| Crystal | Functional | Remark | Interface separation energy [J m⁻²] |
|---|---|---|---|
| Fd-3m Si(111) on P63/mmc MnBi(10-10) | ML-r²SCAN+rVV10 | this method failed a lab check | 1.7 |